Machine-learning estimates, not calculations

When Re on Al's site next to interstitial Be in theta-Al2O3 is calculated with surrogate HSE06, the reaction energy gain for Re_Al(+2) + Be_i(+2) → Re_Al–Be_i(+4) is -1.95 eV. When a single Cl atom replacing C directly beside one S atom in place of a host C atom in 4H-SiC is calculated with ML-predicted HSE06, the energy gain upon Cl_C(0) + S_C(+1) → Cl_C–S_C(+1) is 0.85 eV. We ran surrogate HSE06 on substitutional molybdenum on the germanium sublattice next to a manganese interstitial in α-Ge and found that its binding energy of the +2 complex is 0.47 eV. When a complex of an Y atom occupying a La site and a Li atom at an interstitial site in hexagonal La2O3 in P-3m1 is calculated with estimated HSE06, the fixed-charge binding energy (q = +1) is 0.21 eV.